Surrogate-model predictions

Crystal, Functional, Remark, W_sep [J/m²]
film of trigonal Ta2C(0001) on cubic HfRu(111), surrogate r²SCAN+rVV10, -, 5.11
Zr(0001)/Ti-terminated Ti3SiC2(0001), surrogate r²SCAN+rVV10, "this method has passed no lab check, and failed one on pairs that react", 3.93
film of tetragonal Mo5Ge3(101) on tetragonal Ti3Ge(101), surrogate r²SCAN+rVV10, -, 4.17
P4132 Ta3Al2C(110) on Cmc21 Sr2Nb2O7(010), surrogate r²SCAN+rVV10, this method failed a lab check: work of separation, 1.89
film of CsCl-type NdCd(110) on cubic ScAs(100), surrogate r²SCAN+rVV10, -, 1.46
film of rhombohedral PtTe(0001) on rock-salt LuN(100), surrogate r²SCAN+rVV10, this method failed a lab check: work of separation, 0.97
film of cubic Li3Sb(100) on tetragonal K2MgH4(001), surrogate r²SCAN+rVV10, -, 0.45
P21/m PbTi3O7(001) on R-3m RbLaS2(0001), surrogate r²SCAN+rVV10, -, 0.38